Estimated by a model fitted to DFT

Compound	System	Functional	Remark	Result
diamond cubic Si	N on Si's site next to interstitial Si	estimated HSE06	shallow levels aren't counted	transition level above valence band (+1/-1) 0.66 eV
monoclinic HfO2	nearest-neighbor pair of substitutional W on the Hf sublattice and Ta on the Hf site	ML-estimated HSE06	shallow levels aren't counted	transition level above valence band (+3/+2) 2.63 eV
wurtzite GaN	Nb on the Ga sublattice with Li occupying one Ga site as its nearest neighbour	surrogate HSE06	shallow levels aren't counted	thermodynamic charge transition level (+1/0) from the valence band 0.36 eV
4H-SiC	Si substituting for C in the first coordination shell of Mg at a site normally held by Si	ML-predicted HSE06	shallow levels aren't counted	thermodynamic +3/+2 level above the valence band 0.17 eV